{"compound": "Hf₅O₁₂Rb₄", "space_group": "P3̄m1", "method": "ML-GW (G₀W₀@r2SCAN)", "predicted E_gap [eV]": 5.69}
{"compound": "AgCd4GaTe2Se4", "space_group": "Cm", "method": "ML-G0W0 with spin-orbit coupling", "predicted E_gap [eV]": 1.03}
{"compound": "CaNb₂O₆", "space_group": "Cc", "method": "ML-HSE06", "predicted E_gap [eV]": 4.46}
{"compound": "CsIrS₂", "space_group": "R3̄m", "method": "ML-G0W0 with spin-orbit coupling", "predicted E_gap [eV]": 1.98}
{"compound": "O₈Sr₂Ti₃", "space_group": "C2/m", "method": "ML-GW (G₀W₀@r2SCAN)", "predicted E_gap [eV]": 4.86}
{"compound": "Cu₃Se₂", "space_group": "R32", "method": "ML-HSE06", "predicted E_gap [eV]": 0.00}
{"compound": "MnTa2Se4", "space_group": "C2/m", "method": "ML-HSE06", "predicted E_gap [eV]": 0.00}
{"compound": "Sr3Al8ZnSb6O25", "space_group": "C2/c", "method": "ML-HSE06", "predicted E_gap [eV]": 4.45}
{"compound": "Cs₂H₃P₂Pt₂", "space_group": "Im3̄m", "method": "ML-HSE06", "predicted E_gap [eV]": 0.14}
{"compound": "Gd₂LaNa₃O₈S₄Ti₃", "space_group": "P4̄2₁m", "method": "ML-HSE06", "predicted E_gap [eV]": 2.30}
{"compound": "Al₂IKSe₃", "space_group": "Cm", "method": "ML-HSE06", "predicted E_gap [eV]": 3.45}
{"compound": "Co₂Se₃", "space_group": "R3̄c", "method": "ML-HSE06", "predicted E_gap [eV]": 0.00}
{"compound": "Pb(SeO3)2", "space_group": "P1", "method": "ML-DD-RSH-CAM with spin-orbit coupling", "predicted E_gap [eV]": 4.28}
{"compound": "La₂O₆W", "space_group": "P2₁2₁2₁", "method": "ML-HSE06", "predicted E_gap [eV]": 4.86}
{"compound": "C₁₄H₃₀N₈O₄Pt", "space_group": "P1̄", "method": "ML-HSE06", "predicted E_gap [eV]": 4.00}
{"compound": "Sn2Ge2Se6", "space_group": "R-3", "method": "ML-HSE06", "predicted E_gap [eV]": 0.45}
{"compound": "Bi₂O₁₁Pb₄", "space_group": "C2/c", "method": "an ML model of an optimally tuned hybrid with spin-orbit coupling", "predicted E_gap [eV]": 1.92}
{"compound": "BaCN₃Th₃", "space_group": "Pm3̄m", "method": "ML-HSEsol", "predicted E_gap [eV]": 0.00}
{"compound": "Ca₄IrLa₄Rh", "space_group": "C2/c", "method": "ML-HSE06", "predicted E_gap [eV]": 0.00}
{"compound": "ZnScGaTiO6", "space_group": "P2/m", "method": "ML-HSE06", "predicted E_gap [eV]": 4.39}
{"compound": "NiCN3H6I3", "space_group": "P1", "method": "ML-HSE06", "predicted E_gap [eV]": 2.94}
{"compound": "Bi₃InO₁₆Ta₄", "space_group": "P2", "method": "ML-DD-RSH-CAM with spin-orbit coupling", "predicted E_gap [eV]": 4.63}
{"compound": "FeNaSi₂", "space_group": "Pna2₁", "method": "ML-HSE06", "predicted E_gap [eV]": 0.15}
{"compound": "Al₃Se₁₂Y₅", "space_group": "P2₁/c", "method": "ML-HSE06", "predicted E_gap [eV]": 2.54}